Estimated by a model fitted to DFT

We ran ML-estimated HSE06 on diffusion of nitrogen-site chlorine via nitrogen vacancies in hexagonal boron nitride (-1 charge state) and found that its migration barrier is 5.71 eV.
We ran estimated HSE06 on Be on Zr's site next to a vacancy of O in monoclinic ZrO2 (P21/c) (remark: shallow levels aren't counted) and found that its transition level above valence band (-1/-2) is 4.9 eV.
When Ru_{i} diffusion in corundum aluminium oxide (neutral) is calculated with estimated r2SCAN, the migration barrier is 2.15 eV.
When magnesium incorporated on the gallium sublattice complexed with sodium incorporated on the gallium sublattice in gallium(III) nitride (GaN) is calculated with estimated HSE06, the binding energy (positive if they attract) (Mg_Ga(-1) + Na_Ga(-2) → Mg_Ga–Na_Ga(-3)) is -1 eV.
We ran ML-HSE06 on Cd on Hf's site next to a vacancy of Hf in monoclinic HfO2 (P21/c) (remark: shallow levels aren't counted) and found that its transition level above valence band (-3/-4) is 2.42 eV.
When Se on P's site next to Sr on Ga's site in zinc-blende GaP (F-43m) is calculated with surrogate HSE06, the binding energy (positive if they attract) (between neutral defects) is 2.65 eV.
We ran ML-HSE06 on iodine incorporated on the oxygen sublattice complexed with tin incorporated on the titanium sublattice in rutile (titania) and found that its binding energy (positive if they attract) (I_O(+3) + Sn_Ti(0) → I_O–Sn_Ti(+3)) is -0.14 eV.
When selenium incorporated on the oxygen sublattice complexed with chromium at an interstitial site in beta-gallia (No. 12) is calculated with ML-HSE06, the binding energy (positive if they attract) (between neutral defects) is 0.23 eV.
We ran ML-HSE06 on Ge on Si's site next to interstitial Li in alpha-quartz SiO2 (P3221) and found that its binding energy (positive if they attract) (Fermi level at the valence band's top) is 0.02 eV.
When N migration by the vacancy mechanism in SiC (P63mc) (4H, on C's site, paired with a vacancy of C, charge -3) is calculated with surrogate r2SCAN, the migration barrier is 4.02 eV.
We ran ML-HSE06 on a vacant magnesium site complexed with a vacant magnesium site in magnesia (MgO) and found that its binding energy (positive if they attract) (between neutral defects) is 1.71 eV.
When sodium incorporated on the tin sublattice complexed with strontium incorporated on the tin sublattice in α-stannous oxide (No. 129) is calculated with ML-predicted HSE06, the binding energy (positive if they attract) (Fermi level at the conduction band's bottom) is 0 eV.
We ran ML-r2SCAN on W migration by the interstitial mechanism in LaAlO3 (R-3c) (rhombohedral, charge +6) and found that its migration barrier is 3.77 eV.
We ran surrogate HSE06 on C on Cu's site next to Zn on Cu's site in Cu2O (Pn-3m) and found that its binding energy (positive if they attract) (C_Cu(0) + Zn_Cu(0) → C_Cu–Zn_Cu(0)) is 1.02 eV.
When germanium incorporated on the zirconium sublattice complexed with tungsten incorporated on the zirconium sublattice in zircon-type ZrSiO4 is calculated with ML-predicted HSE06, the binding energy (positive if they attract) (Ge_Zr(-1) + W_Zr(0) → Ge_Zr–W_Zr(-1)) is 0.4 eV.
When cadmium incorporated on the hafnium sublattice complexed with fluorine at an interstitial site in hafnium zirconate (HfZrO4) (No. 7) (an ordered alloy) is calculated with ML-HSE06 (remark: shallow levels aren't counted), the transition level below conduction band (-1/-3) is 3.93 eV.